Estimated by a model fitted to DFT

Within ML-HSE06, the As_Sc-Hf_Sc pair in cubic Sc2O3 (Ia-3) (remark: shallow levels aren't counted) is found to have a -1/-3 level, VBM-referenced of 5.23 eV.
A complex of magnesium at a gallium site and an extra, interstitial iron atom in wurtzite GaN (P63mc) was studied in surrogate HSE06, where its neutral-state association energy equals 3.39 eV.
Antimony at a titanium site paired with zirconium in place of one titanium atom in rutile TiO2 (P42/mnm) was studied in estimated HSE06, where its Fermi-level-dependent binding energy at mid-gap equals -0.06 eV.
S_Se with a neighbouring V_Se, q = +2 in ZnSe (zinc-blende) was studied in ML-predicted r2SCAN, where its energy barrier for diffusion (excluding formation) equals 1.53 eV.